A fitted model's guesses for possibly hypothetical materials

the SiGe (Ge content 75%)/InAsP (P content 50%) heterojunction, (001) orientation, at the in-plane lattice constant of Si0.375Ge0.625 was studied in ML-HSE06 with spin–orbit coupling (remark: this method failed a lab check), where its conduction band offset E_c(InAs0.5P0.5) − E_c(Si0.25Ge0.75) equals -0.36 eV.
Within ML-r²SCAN, a crystalline Sc3NbC4 electrode on amorphous hafnium oxide, with 7 O/nm² at the interface (remark: a learned potential made the glass) is found to have an unrelaxed work of separation of 3.11 J/m^2.
CoCu2Si3 (P4/mmm, tetragonal) was studied in ML-r²SCAN, where its unscreened plasma frequency equals 5.67 eV.
Within ML-HSE06, TlAlSiO4 (I-4, tetragonal) is found to have an E_form of -2.55 eV per atom.
Na2WCl6 (P2_1/c, monoclinic) was studied in ML-r2SCAN+U+rVV10, where its average electron effective mass equals 6.3 m_0.
Within ML-r²SCAN, a neutral O vacancy in K6Be8O11 (P-1) (O-rich) is found to have a formation energy of 6.58 eV.
Within ML-r2SCAN+rVV10, lead zirconate (PbZrO3) (R-3, rhombohedral) (remark: without LO-TO splitting) is found to have an ω_max(Γ) of 653 cm^-1.
Within ML-r²SCAN, LaAg2O4 (I4_1/a, tetragonal) is found to have an average electron effective mass of 3.6 m_0.
A Ho-on-Cd substitution (Ho_Cd) in CdBeTe2 (I-42d, tetragonal) was studied in ML-r2SCAN+rVV10 with HSE06 band edges (remark: further charges may be stable; 4f levels left out), where its trap level E_t − E_v (+1/0) equals 2.02 eV.
Within ML-r2SCAN+U and PBEsol+U, Tl3VO5 (P4/nmm, tetragonal) is found to have a low-frequency dielectric constant of 24.8.
Cs17Zr2As3W7O41 (R-3c) was studied in ML-r²SCAN, where its incompressibility equals 29.6 GPa.
Within ML-r2SCAN+rVV10 with HSE06 band edges, the titanium nitride (100)/1L hafnium diselenide junction (remark: this method failed a lab check) is found to have an n-type SBH of 0.14 eV.
a-Al28.8Y13.6O45.5N12.1 was studied in ML-r2SCAN+rVV10 (remark: a learned potential made the glass), where its modulus of elasticity in tension equals 138 GPa.
Within ML-r²SCAN, Ru8Rh (I4/mmm) is found to have an unscreened plasma frequency of 7.19 eV.
TaMo2N (C2/m) was studied in ML-r²SCAN, where its room-temperature resistivity equals 20.4 micro-ohm cm.
CaSc2InMo2O9 (Fmmm, orthorhombic) was studied in ML-r2SCAN+U, where its incompressibility equals 191 GPa.
Within ML-r2SCAN+rVV10, a Mg4RhH5(310) slab (I4/m, tetragonal) is found to have a specific surface energy of 0.86 J/m^2.
amorphous Zr93Y4As3 oxide was studied in ML-r2SCAN with HSE06's shift (remark: a learned potential made the glass; this method failed a lab check), where its predicted optical band gap E_g from the Tauc plot equals 5.00 eV.
CsEu(CO3)2 (C2/c) was studied in ML-HSE06, where its predicted E_gap equals 2.50 eV.
Within ML-GW (G₀W₀@r2SCAN), BaY2TiO6 (Cmc2_1, orthorhombic) is found to have a predicted E_gap of 6.19 eV.
Within ML-r²SCAN, Sr2Au3Ge2 (C2/m, monoclinic) is found to have an E_form of -0.59 eV per atom.
Mg3Sb6C4O11F14 (P2_1, monoclinic) was studied in ML-r²SCAN, where its low-frequency dielectric constant equals 9.5.
Within ML-r²SCAN, Ba7Ga6C36 (P-62m) (remark: without LO-TO splitting) is found to have an ω_max(Γ) of 1560 cm^-1.
Within ML-HSE06, amorphous germanium-selenium-sulfur (23 at.% Ge, 40 at.% Se and 37 at.% S) (remark: a learned potential made the glass) is found to have a predicted bandgap energy with band tails omitted of 2.72 eV.